{"formula": "MgCdZn2As4", "sg": "P21", "xc": "ML-r2SCAN", "remark": "without LO-TO splitting", "highest-frequency Γ mode without LO–TO splitting [cm⁻¹]": 281}
{"formula": "Pr4CoLi", "sg": "Pmc21", "xc": "ML-r²SCAN, quasi-harmonic to first order", "r2SCAN-calculated average linear thermal expansivity at room temperature [10⁻⁶/K]": 13.4}
{"formula": "Cr(110) on a Zr-terminated SrZrO3(101) substrate", "xc": "ML-r²SCAN+rVV10 with HSE06 band edges", "electron Schottky barrier [eV]": 1.47}
{"formula": "monoclinic Ga2O6Sr3", "sg": "P21", "xc": "ML-r²SCAN and PBEsol+U", "static εr": 12.0}